Predictions of a model fitted to DFT for known or invented materials.

Q: What does ML-DFT (r2SCAN) give for Y2Ir3PdSb4 (P-4m2)?
A: The interband ε2 (2 eV) is 11.2.

Task: estimate the ML-DFT (r2SCAN) result for Mg2PdZr6 (C2/m).
Answer: interband ε2 (2 eV) 23.3

Q: What does ML-DFT (r2SCAN) give for Ca5Ge2P2 (Cmce)?
A: The interband ε2 (2 eV) is 6.10.

Task: estimate the ML-DFT (r2SCAN) result for Mg5MnRh6 (Cmmm).
Answer: interband ε2 (2 eV) 15.9

Q: What does ML-DFT (r2SCAN) give for Ba6Ca6Pd7Rh (Amm2)?
A: The interband ε2 (2 eV) is 11.9.

Q: What does ML-DFT (r2SCAN) give for V5GaC2 (Amm2)?
A: The interband ε2 (2 eV) is 24.1.

Task: estimate the ML-DFT (r2SCAN) result for Sn2Ti5B4 (Fmmm).
Answer: interband ε2 (2 eV) 18.9

Task: estimate the ML-DFT (r2SCAN) result for BaSrPd2Se4 (Amm2).
Answer: interband ε2 (2 eV) 6.34

Q: What does ML-DFT (r2SCAN) give for La6NbAl3VRu3 (R3)?
A: The interband ε2 (2 eV) is 24.5.

Task: estimate the ML-DFT (r2SCAN) result for FePdIrAl (F-43m).
Answer: interband ε2 (2 eV) 18.3

Q: What does ML-DFT (r2SCAN) give for Y3Rh9Pd3As2 (P-62m)?
A: The interband ε2 (2 eV) is 23.0.

Task: estimate the ML-DFT (r2SCAN) result for CaCu5Ga7 (P-3).
Answer: interband ε2 (2 eV) 28.1

Task: estimate the ML-DFT (r2SCAN) result for Cu2IIn (Fm-3m).
Answer: interband ε2 (2 eV) 18.6

Q: What does ML-DFT (r2SCAN) give for Y2SnS (Amm2)?
A: The interband ε2 (2 eV) is 11.4.

Q: What does ML-DFT (r2SCAN) give for ZrTi2Ni3C3 (P-3)?
A: The interband ε2 (2 eV) is 18.0.

Task: estimate the ML-DFT (r2SCAN) result for Ta2NiRh5 (Pbam).
Answer: interband ε2 (2 eV) 33.9